Machine-learning estimates for real and hypothetical materials (not simulated directly):

compound  space group  functional  result
Cd2BeGeSe4  I-4  ML-DFT (r2SCAN)  optical dielectric constant calculated with r2SCAN 8.5
orthorhombic K2CuAgF8 (potassium copper silver fluoride)  Pnma, no. 62  ML-hybrid DFT (HSE06)  ε_inf 2.59
tetragonal CuBe2AlSe4 (copper beryllium aluminum selenide)  I-4, no. 82  ML-DFT (r2SCAN)  optical dielectric constant calculated with r2SCAN 6.35
monoclinic Ba23BeHf4O32 (barium beryllium hafnium oxide)  Cm, no. 8  ML-r²SCAN0  ε_inf 3.34